Machine-learning estimates, not calculations

1. film of cubic CdS(100) on tetragonal ZnGa₂Te₄(100): estimated r2SCAN+rVV10 ideal work of separation (W_sep) 1.46 J m-2
2. film of fcc Pt(110) on cubic NbO(100): estimated r2SCAN+rVV10 ideal work of separation (W_sep) 4.89 J m-2
3. Au(111) on HfC(110) (rock salt structure): estimated r2SCAN+rVV10 (remark: this method has passed no lab check, and failed one on pairs that react) separation work 3.36 J m-2
4. K(110) on NiGe(011) (MnP type): estimated r2SCAN+rVV10 (remark: this method has passed no lab check, and failed one on pairs that react) separation work 1.23 J m-2
5. film of hexagonal Ti₂GaC(0001) on rhombohedral RbTmS₂(0001): estimated r2SCAN+rVV10 (remark: this method failed a lab check: work of separation) ideal work of separation (W_sep) 0.4 J m-2
6. Co(0001) on LaGaO₃(100) (orthorhombic perovskite type): estimated r2SCAN+rVV10 (remark: this method failed a lab check: a work of adhesion's change between two substrates) separation work 1.6 J m-2
7. film of rutile IrO₂(100) on D03 LaMg₃(100): estimated r2SCAN+rVV10 ideal work of separation (W_sep) 4.81 J m-2
8. film of cubic VH₂(110) on orthorhombic PdSe₂(001): estimated r2SCAN+rVV10 (remark: this method failed a lab check: work of separation) ideal work of separation (W_sep) 1.33 J m-2